At the ML-r2SCAN meta-GGA level, CaPd4Cu2 [R3m, rhombohedral] shows an elastic shear modulus of 44.6 GPa.

At the ML-r2SCAN meta-GGA level, the Sc3In/Ge(110) contact shows an interface energy of -1.53 J/m2.

According to ML-r2SCAN+rVV10, Ga(010) on Nb2C(01−12) (anti-CdI2 structure) (remark: this method failed a lab check) has a work of separation W_sep of 3.02 J/m2.

According to ML-r2SCAN with HSE06's shift, a-(SiO2)0.483(MgO)0.393(La2O3)0.084(K2O)0.039 (remark: a learned potential made the glass; this method failed a lab check) has an estimated optical band gap (Tauc) of 6.35 eV.

According to ML-r2SCAN with HSE06 band edges, P_Si in Ti2Pt2SnSi [Pm, monoclinic] (at the allowed chemical potentials that minimize its formation energy) (remark: further charges may be stable) has a defect formation energy E^f for a mid-gap Fermi level of 0.49 eV.

According to ML-r2SCAN meta-GGA, NaBiO3 [R-3, rhombohedral] has a m_h of 9.6 mₑ.

At the ML-r2SCAN meta-GGA level, Be8GeSn2As2Se7 [Pmm2, orthorhombic] shows a lattice contribution to the thermal conductivity at 300 K (directional average, single isotope per element, r2SCAN + BTE) of 29.9 W m-1 K-1.

At the ML-r2SCAN+D3 level, a-Ge44Si25Se31 (at.%) (remark: a learned potential made the glass) shows a formation energy per atom (ΔE_f) of -0.09 eV per atom.